monoclinic BiNaO₂ in #15 by ML-r²SCAN+rVV10 -> shear modulus 28.2 GPa
orthorhombic BaZnVO₅H in #19 by ML-r2SCAN meta-GGA -> shear modulus 35.1 GPa
rhombohedral ZnCuIrBa in #160 by ML-r2SCAN meta-GGA -> shear modulus 25.4 GPa
cubic AlFeWNb in #216 by ML-r2SCAN meta-GGA -> shear modulus 88 GPa
tetragonal Sn₃Ru₂Fe₄Mg₃ in #139 by ML-r2SCAN meta-GGA -> shear modulus 53 GPa
ZrTi2V5O14 in Fmm2 by ML-r2SCAN meta-GGA -> shear modulus 91 GPa
Zn2BaF6 in C2/m by ML-r²SCAN+U -> shear modulus 19.0 GPa
BaSrPt in P3m1 by ML-r²SCAN+rVV10 -> shear modulus 7.6 GPa
CuFe2PtO4 in R-3m by ML-r²SCAN+U -> shear modulus 52 GPa
Ce3In in Cmcm by ML-r2SCAN meta-GGA -> shear modulus 21.0 GPa
trigonal SnK₂F₆ in #164 by ML-r2SCAN meta-GGA -> shear modulus 17.0 GPa
AgCrHfS4 in Imma by ML-r2SCAN meta-GGA -> shear modulus 27.2 GPa